Estimated by a model fitted to DFT

| Formula | Symmetry | Case | Method | Remark | Result |
|---|---|---|---|---|---|
| monoclinic HfO2 | - | Ti substituting for Hf paired with a Na atom at an interstitial site | surrogate HSE06 | - | energy gain upon Ti_Hf(-2) + Na_i(+1) → Ti_Hf–Na_i(-1) 1.12 eV |
| 4H-SiC | - | Cl occupying one C site next to the Na interstitial | ML-estimated HSE06 | shallow levels aren't counted | transition level above valence band (+3/+2) 1.45 eV |
| Al2O3 | C2/m | Cr interstitial carrying total charge +2, θ-phase | ML-HSE06 | - | activation energy for migration 0.83 eV |